Machine-learning estimates for known or invented materials (not simulated directly):

ML-r²SCAN predicts that LaIn16Ga2Cu3 (space group I4/mmm) has a states at the Fermi level of 0.403 per eV per atom. ML-r²SCAN gives Ba2Ag3Ge5 (space group Ibam) a states at the Fermi level of 0.325 per eV per atom. ML-r²SCAN gives Al3Zn4Cu3Ag3 (space group P-1) a states at the Fermi level of 0.221 per eV per atom. ML-r²SCAN gives Ca3La5Mg2Pd4Ru2 (space group I4/mcm) a states at the Fermi level of 0.547 per eV per atom. ML-r²SCAN gives Mg2Au5 (space group C2/c) a states at the Fermi level of 0.264 per eV per atom. ML-r²SCAN predicts that Cr2Ni3Mn3 (space group Pmmm) has a states at the Fermi level of 0.470 per eV per atom. ML-r²SCAN gives Sn2RuGa (space group P4/mmm) a states at the Fermi level of 0.425 per eV per atom. ML-r²SCAN predicts that La2RhPd (space group Amm2) has a states at the Fermi level of 0.573 per eV per atom. ML-r²SCAN gives La6InGa4AsIr9 (space group P4/mmm) a states at the Fermi level of 0.337 per eV per atom. ML-r²SCAN gives Hf3V5Te (space group P-62m) a states at the Fermi level of 0.82 per eV per atom. ML-r²SCAN predicts that Pt8Ga2Te (space group C2/m) has a states at the Fermi level of 0.503 per eV per atom. ML-r²SCAN predicts that Y4RhAl (space group C2/c) has a states at the Fermi level of 0.81 per eV per atom.